{"formula": "amorphous Al34Zr28Si23Er15 oxide", "xc": "ML-r2SCAN+rVV10", "remark": "a learned potential made the glass", "volumetric mass density [g/cc]": 4.58}
{"formula": "film of crystalline TaZrC2 on a-ZrO2", "xc": "ML-DFT-r2SCAN", "remark": "a learned potential made the glass; this method failed a lab check", "effective work function of the metal on the dielectric [eV]": 3.87}
{"formula": "Ca2SiO4(010) on a Ni2Si(001) substrate", "xc": "ML-r2SCAN+rVV10", "remark": "this method failed a lab check", "separation work [J/m^2]": 1.58}
{"formula": "Y6Ni3Pd3Au4", "sg": "Pbam", "case": "(1 2 1) slab", "xc": "ML-DFT-r2SCAN", "surface formation energy [J/m^2]": 1.22}
{"formula": "melt-quenched amorphous 64SiO2-14.3Na2O-12.6SrO-9.1BaO (mol%)", "xc": "ML-r2SCAN+rVV10", "remark": "a learned potential made the glass", "Young's modulus (Y) [GPa]": 55}
{"formula": "AgCrBr4", "sg": "P2/m", "xc": "ML-r2SCAN+U+rVV10", "remark": "without LO-TO splitting", "top zone-centre optical mode [1/cm]": 272}
{"formula": "CoGa on AlSb(001)", "xc": "ML-r2SCAN with HSE06 band edges", "remark": "this method failed a lab check", "barrier height Φ_Bn [eV]": 0.99}
{"formula": "NbB2(0001) on a SeO2(100) substrate", "xc": "ML-r2SCAN+rVV10", "remark": "this method failed a lab check", "separation work [J/m^2]": 4.76}
{"formula": "Si0.125Ge0.875/GaAs0.9375Sb0.0625 on Si0.03Ge0.97(001)", "xc": "ML-HSE06+SOC", "remark": "this method failed a lab check", "barrier height for electrons going from Si0.125Ge0.875 to GaAs0.9375Sb0.0625 [eV]": -0.09}
{"formula": "GdMoO4", "sg": "C2/c", "case": "(11-1) surface, from the bulk band edges", "xc": "ML-DFT-HSE06", "E_vac − E_VBM [eV]": 5.60}
{"formula": "CH4AgO3As", "sg": "P21/c", "xc": "ML-r2SCAN+rVV10", "remark": "without LO-TO splitting", "top zone-centre optical mode [1/cm]": 3196}
{"formula": "amorphous SiO2/HfO2 with an oxide layer of 50% Ca and 50% La", "xc": "ML-DFT-r2SCAN", "remark": "a learned potential made the glass; this method failed a lab check; the HfO2 is largely crystalline", "Vth change [V]": -0.789}